Rough figures, taken from calculations and perturbed at random

m-HfO2, Ti_Hf–N_i by approximate DFT-HSE06 (remark: Ti_Hf–N_i can rearrange into a lower defect; N_i can rearrange into a lower defect) → binding energy (Ti_Hf (q = 0) + N_i (q = +1) → (Ti_Hf-N_i) (q = +1), isolated defects minus complex) 0.46 eV